Estimates, from a fitted model

# ML-estimated bulk modulus B [GPa]; ML-estimated formation enthalpy per atom [eV/atom]
Ge29Co71: 188 -0.15
MnTlO3: 156 -1.45
Fe2Mn3O8 (C2/m, #12): 155 -1.87
Lu3Co3Sb4O15: 112 -2.20
LuTeO4: 132 -2.41
Mn0.0008Al1.002HFe0.0023O2: 149 -2.60
La7Pd2.35Mn0.65: 40.1 -0.44
P2S3 (diphosphorus trisulfide): 13.7 -0.25